Learned estimates of DFT results.

Zn(AlF4)2 (space group C2/c) was studied in ML-r2SCAN and r2SCAN+rVV10, where its highest polar longitudinal frequency equals 822 cm-1.
Within ML-r2SCAN+rVV10 and r2SCAN, SrHoAgSe2S (space group P6_3, no. 173) is found to have a highest polar longitudinal frequency of 282 cm-1.
CsHg2Cl5 (space group P21/m) was studied in ML-r2SCAN and r2SCAN+rVV10, where its highest polar longitudinal frequency equals 358 cm-1.
Within ML-DFT (r2SCAN), strontium orthostannate (space group P2_1/c, no. 14) is found to have a highest polar longitudinal frequency of 698 cm-1.